Machine-learning estimates, not calculations

Task: estimate the ML-r2SCAN+rVV10 result for I4$_{1}$md NbAs (001) on top of Fm$\bar{3}$m HoN (100) (remark: this method failed a lab check: work of separation).
Answer: work of separation 3.99 J/m²

Q: What does ML-r2SCAN+rVV10 give for Pm$\bar{3}$m TiRu (110) on top of P6$_{3}$/mmc BaAgP (10$\bar{1}$2) (remark: this method failed a lab check: work of separation)?
A: The work of separation is 2.23 J/m².

Task: estimate the ML-r2SCAN+rVV10 result for Cmcm CrB (111) on top of Fm$\bar{3}$m Al (100).
Answer: work of separation 3.07 J/m²

Task: estimate the ML-r2SCAN+rVV10 result for P6$_{3}$/mmc Mg (10$\bar{1}$0) on top of I4/mmm In (110).
Answer: work of separation 1.17 J/m²

Task: estimate the ML-r2SCAN+rVV10 result for R$\bar{3}$m Ca$_{2}$AsI (10$\bar{1}$4) on top of Pnnm In$_{4}$Te$_{3}$ (010).
Answer: work of separation 0.36 J/m²

Task: estimate the ML-r2SCAN+rVV10 result for P4/nmm ThOS (001) on top of Pna2$_{1}$ BiInO$_{3}$ (100).
Answer: work of separation 0.93 J/m²

Q: What does ML-r2SCAN+rVV10 give for Pm$\bar{3}$m Sr$_{3}$BiN (100) on top of I$\bar{4}$2m Zr$_{3}$GeO$_{8}$ (001)?
A: The work of separation is 1.92 J/m².

Task: estimate the ML-r2SCAN+rVV10 result for the Rh (001)/C-terminated Ti$_{3}$AlC (001) interface (remark: this method has passed no lab check, and failed one on pairs that react).
Answer: work of separation 4.86 J/m²

Q: What does ML-r2SCAN+rVV10 give for P$\bar{6}$2m TaN (10$\bar{1}$1) on top of I4/mcm Ta$_{2}$B (211)?
A: The work of separation is 4.24 J/m².

Q: What does ML-r2SCAN+rVV10 give for Fm-3m Al(111) on Cc Cu2SiS3(010) (remark: this method failed a lab check: work of separation)?
A: The work of separation is 0.92 J/m².

Q: What does ML-r2SCAN+rVV10 give for P6/mmm LaGa$_{2}$ (10$\bar{1}$1) on top of P6$_{3}$/mmc SrCuAs (0001) (remark: this method failed a lab check: work of separation)?
A: The work of separation is 0.79 J/m².

Task: estimate the ML-r2SCAN+rVV10 result for Fm-3m Cu(100) on Fd-3m Ge(110) (remark: this method failed a lab check: work of separation).
Answer: work of separation 2.35 J/m²

Task: estimate the ML-r2SCAN+rVV10 result for Pm-3m LaMg(110) on R-3 Y6WO12(11-20) (remark: this method failed a lab check: work of separation).
Answer: work of separation 1.42 J/m²

Q: What does ML-r2SCAN+rVV10 give for P63/m PrBr3(10-10) on Fd-3m C(111)?
A: The work of separation is 0.37 J/m².

Task: estimate the ML-r2SCAN+rVV10 result for P6$_{3}$/m Nb$_{3}$Se$_{4}$ (10$\bar{1}$0) on top of R$\bar{3}$m PtCoO$_{2}$ (01$\bar{1}$2).
Answer: work of separation 1.54 J/m²

Q: What does ML-r2SCAN+rVV10 give for P4/mmm TiAlN$_{2}$ (001) [rock salt (100)] on top of I4/mmm Gd$_{2}$BiO$_{2}$ (001)?
A: The work of separation is 1.99 J/m².

Q: What does ML-r2SCAN+rVV10 give for Pnma Ni3B(001) on Fm-3m NbC(100)?
A: The work of separation is 3.27 J/m².

Q: What does ML-r2SCAN+rVV10 give for P4$_{1}$32 Nb$_{3}$Al$_{2}$C (110) on top of Pm$\bar{3}$m ScPt (110)?
A: The work of separation is 3.17 J/m².

Q: What does ML-r2SCAN+rVV10 give for P63/mmc AuSn(10-10) on Fm-3m SrS(100) (remark: this method failed a lab check: work of separation)?
A: The work of separation is 0.68 J/m².

Q: What does ML-r2SCAN+rVV10 give for I4$_{1}$/amd Sn (100) on top of P$\bar{4}$m2 AlInP$_{2}$ (112) [zincblende (110)] (remark: this method failed a lab check: work of separation)?
A: The work of separation is 0.81 J/m².

Q: What does ML-r2SCAN+rVV10 give for Cmcm NbB (010) on top of P4/mcc TaTe$_{4}$ (110)?
A: The work of separation is 2.43 J/m².

Task: estimate the ML-r2SCAN+rVV10 result for P$\bar{3}$m1 Ba$_{5}$Ta$_{4}$O$_{15}$ (0001) on top of R$\bar{3}$m Al$_{4}$C$_{3}$ (0001).
Answer: work of separation 0.69 J/m²

Task: estimate the ML-r2SCAN+rVV10 result for P63/mmc PdTe(10-10) on Pnma SrZnO2(100) (remark: this method failed a lab check: work of separation).
Answer: work of separation 0.54 J/m²

Task: estimate the ML-r2SCAN+rVV10 result for C2/m CuAl(001) on Pnma Ni2Si(001).
Answer: work of separation 3.29 J/m²